Estimated by a model fitted to DFT

copper(111) on top of Al2SiO5(001) (andalusite type) was studied in ML-r²SCAN+rVV10 (remark: this method failed a lab check: a work of adhesion's change between two substrates), where its work of separation equals 0.8 J/m². Within ML-r²SCAN+rVV10, Pd(001) on Nb-ended NbB2(0001) (aluminium diboride structure) (remark: this method has passed no lab check, and failed one on pairs that react) is found to have a work of separation of 5.8 J/m². the nickel(II) sulfide (10-11) [R3m]/lanthanum niobate (010) [C2/c] interface was studied in ML-r²SCAN+rVV10 (remark: this method failed a lab check: work of separation), where its work of separation equals 0.4 J/m². Cmcm ZrSi(010) on Pbcn Mo2C(010) was studied in ML-r²SCAN+rVV10, where its work of separation equals 3.7 J/m². Within ML-r²SCAN+rVV10, the Mo3Ge(110) [Pm-3n]/silver indium selenide (110) [I-42d] interface (remark: this method failed a lab check: work of separation) is found to have a work of separation of 2.6 J/m². Within ML-r²SCAN+rVV10, the scandium dodecaboride (111) [Fm-3m]/LaZn5(0001) [P6/mmm] interface is found to have a work of separation of 4.4 J/m². Within ML-r²SCAN+rVV10, the neodymium oxychloride (001) [P4/nmm]/copper aluminum oxide (10-10) [P63/mmc] interface is found to have a work of separation of 0.3 J/m². the HoMg(100) [Pm-3m]/strontium molybdate (001) [I41/a] interface was studied in ML-r²SCAN+rVV10 (remark: this method failed a lab check: work of separation), where its work of separation equals 2.6 J/m². the aluminum(111) [Fm-3m]/rubidium hexachlorotellurate (111) [Fm-3m] interface was studied in ML-r²SCAN+rVV10 (remark: this method failed a lab check: work of separation), where its work of separation equals 0.7 J/m². Within ML-r²SCAN+rVV10, the nickel carbide (11-23) [R-3c]/Nb5Te4(100) [I4/m] interface is found to have a work of separation of 1.7 J/m². the TmMg(110) [Pm-3m]/Th3Sb4(110) [I-43d] interface was studied in ML-r²SCAN+rVV10 (remark: this method failed a lab check: work of separation), where its work of separation equals 1.8 J/m². palladium(001) on top of Hf-terminated hafnium diboride (0001) (aluminium diboride type) was studied in ML-r²SCAN+rVV10 (remark: this method has passed no lab check, and failed one on pairs that react), where its work of separation equals 5.9 J/m². the NaScO2(10-14) [R-3m]/calcium fluoride (111) [Fm-3m] interface was studied in ML-r²SCAN+rVV10, where its work of separation equals 0.6 J/m². Fddd TiSi2(111) on I4/mmm In(110) was studied in ML-r²SCAN+rVV10, where its work of separation equals 1.3 J/m². osmium(0001) on top of disilicon dinitride oxide (110) (sinoite type) was studied in ML-r²SCAN+rVV10 (remark: this method failed its lab check), where its work of separation equals 2.2 J/m². I4/mcm Cr5B3(001) on P6/mmm ZrB2(11-20) was studied in ML-r²SCAN+rVV10, where its work of separation equals 5.1 J/m².